Estimated by a model fitted to DFT

Pd (001)/brookite-type TiO2 (001) interface by estimated r2SCAN+rVV10 (remark: this method failed a lab check: a work of adhesion's change between two substrates) -> work of separation 1.22 J/m²
cubic TiCoSb (100) grown on rhombohedral LiRhO2 (10-14) by estimated r2SCAN+rVV10 -> work of separation 2.48 J/m²
tetragonal Mo5Si3 (110) grown on tetragonal Nb5Se4 (100) by estimated r2SCAN+rVV10 -> work of separation 1.47 J/m²
cubic RuAl (100) grown on orthorhombic CoB (110) by estimated r2SCAN+rVV10 -> work of separation 5.66 J/m²
hexagonal NdGa2 (10-11) grown on hcp Lu (0001) by estimated r2SCAN+rVV10 -> work of separation 2.63 J/m²
Fmmm Cs2P3(001) on I-4 BAsO4(100) by estimated r2SCAN+rVV10 -> work of separation 0.62 J/m²
bcc Nb (110) grown on cubic LuMg (100) by estimated r2SCAN+rVV10 -> work of separation 2.9 J/m²
Pm-3m CsPbCl3(100) on P-43m Cu3TaSe4(100) by estimated r2SCAN+rVV10 -> work of separation 0.57 J/m²
bcc Mo (111) grown on orthorhombic Ag5SbS4 (010) by estimated r2SCAN+rVV10 (remark: this method failed a lab check: work of separation) -> work of separation 3.19 J/m²
Fd-3m YRh2(110) on Pm-3m MgPd(110) by estimated r2SCAN+rVV10 -> work of separation 2.79 J/m²
body-centered tetragonal In (101) grown on orthorhombic Pt2Ge3 (001) by estimated r2SCAN+rVV10 -> work of separation 1.64 J/m²
cementite-type Cr3C (001) grown on cubic YZn (100) by estimated r2SCAN+rVV10 -> work of separation 3.53 J/m²
Ce(001) on Sn-ended Zr2SnC(0001) (211 MAX structure) by estimated r2SCAN+rVV10 (remark: this method has passed no lab check, and failed one on pairs that react) -> work of separation 2.92 J/m²
P6422 TaSi2(0001) on P4/nmm Ta2Se(001) by estimated r2SCAN+rVV10 -> work of separation 0.91 J/m²
hexagonal AlB2 (0001) grown on orthorhombic Pd3S (111) by estimated r2SCAN+rVV10 -> work of separation 4.3 J/m²
cubic Co2MnGa (110) grown on tetragonal LaOF (100) by estimated r2SCAN+rVV10 (remark: this method failed a lab check: work of separation) -> work of separation 1.54 J/m²